Estimated by a model fitted to DFT

Formula, Theory, Remark, Work per unit area to separate the interface into two free surfaces [J m⁻²]
Ti9Se2(010)/Ni3Si(110), surrogate r²SCAN+rVV10, -, 3.57
PrMg(110)/YIr2(110), surrogate r²SCAN+rVV10, -, 3.51
ZrAl3(001)/TiAl3(001), surrogate r²SCAN+rVV10, -, 4.3
P-6m2 TaN(10-10) on P4mm PbTiO3(210), surrogate r²SCAN+rVV10, this method failed a lab check: work of separation, 1.4
TmMg(100)/Mg(0001), surrogate r²SCAN+rVV10, -, 1.71
Im-3m Fe(110) on P21/c As2Se3(010), surrogate r²SCAN+rVV10, this method failed a lab check: work of separation, 2.12
InSb(100)/Ba2PCl(10-14), surrogate r²SCAN+rVV10, -, 0.78
YSi(111)/RbLuO2(0001), surrogate r²SCAN+rVV10, this method failed a lab check: work of separation, 0.3
RuAs2(101)/BiOF(001), surrogate r²SCAN+rVV10, -, 0.45
Rb2S(111)/HfSe3(001), surrogate r²SCAN+rVV10, -, 0.26
Rb2S(111)/SrF2(111), surrogate r²SCAN+rVV10, -, 0.18
ZrSi2(010)/PdAs2(100), surrogate r²SCAN+rVV10, -, 2.63
P21/m NbSe3(001) on Fm-3m Cs2PbCl6(100), surrogate r²SCAN+rVV10, this method failed a lab check: work of separation, 0.19
ThSe(100)/CuS2(100), surrogate r²SCAN+rVV10, -, 3.28
ZnTe(100)/BaH2(001), surrogate r²SCAN+rVV10, -, 0.78
ScB12(100)/4H SiC(11-20), surrogate r²SCAN+rVV10, this method failed a lab check: work of separation, 3.74
P6/mmm TaB2(0001) on Pm-3m HfRu(100), surrogate r²SCAN+rVV10, -, 5.62
YSb(100)/SrS(100), surrogate r²SCAN+rVV10, this method failed a lab check: work of separation, 1.07
NbSb2(10-1)/Sn(101), surrogate r²SCAN+rVV10, -, 0.94
bcc W(110)/YAg(100), surrogate r²SCAN+rVV10, -, 3.45
TiB(101)/Bi2Ru2O7(111), surrogate r²SCAN+rVV10, -, 5.3
Sr3Sn2O7(100)/Cu2CdSnS4(001), surrogate r²SCAN+rVV10, -, 0.75
Pa(110)/Ru(10-11), surrogate r²SCAN+rVV10, -, 5.81
Fm-3m Rh2P(100) on Fd-3m YNi2(100), surrogate r²SCAN+rVV10, -, 3.94